* NaCaSiO3(OH) [P21], Cl on O's site, in the growth that favours it most: ML-r²SCAN with HSE06 band edges (remark: further charges may be stable) formation energy (EF = Eg/2) 2.9 eV
* RbCu5S3 [No. 51]: ML-r2SCAN ε∞ (r2SCAN) 8
* amorphous hafnium oxide/Ga3Pd interface: ML-r2SCAN (remark: a learned potential made the glass) work of adhesion Wad for rigid separation 0.8 J/m^2
* TaIn2 [No. 194], interstitial indium (In_i) diffusion, path: the easiest: ML-r²SCAN on a learned potential's paths E_mig 0.4 eV